ML-r²SCAN predicts that In2Fe3Au2 in No. 12 has a permittivity at 633 nm (ε1) of -7.0.

ML-r²SCAN gives Ni6Ge3Ir2Ru in No. 63 a permittivity at 633 nm (ε1) of -3.7.

ML-r²SCAN gives W2RhAg in No. 40 a permittivity at 633 nm (ε1) of 4.6.

ML-r²SCAN predicts that ScMg3Ag in No. 12 has a permittivity at 633 nm (ε1) of -8.5.